# Output of a DFT surrogate for real and hypothetical materials (not first-principles results)

Ti3Zn3CuSb2 in P-62m, (10-10) surface by ML-r2SCAN → surface formation energy 1.1 J/m2